Estimated by a model fitted to DFT

{"formula": "β-Si3N4", "sg": "P63/m", "case": "nearest-neighbor pair of boron substituting for silicon and substitutional silver on the silicon sublattice", "xc": "ML-HSE06", "neutral complex dissociation energy [eV]": 0.99}
{"formula": "InGaZnO4", "sg": "P2/m", "case": "one Sc atom in place of a host In atom paired with the Hf_In substitutional defect at nearest-neighbour distance, an ordered alloy", "xc": "ML-predicted HSE06", "binding energy with the Fermi level at the conduction band's bottom [eV]": 0.14}
{"formula": "HfZrO4", "sg": "Pc", "case": "Mg on Zr's site next to interstitial Co, an ordered alloy", "xc": "ML-HSE06", "fixed-charge binding energy for Mg_Zr(-2) + Co_i(+2) → Mg_Zr–Co_i(0) [eV]": 1.39}
{"formula": "bulk 2H-MoS2", "case": "Mn interstitial beside a N atom occupying a S site", "xc": "estimated HSE06", "defect-pair binding energy for N_S(-1) + Mn_i(+2) → N_S–Mn_i(+1) [eV]": 1.53}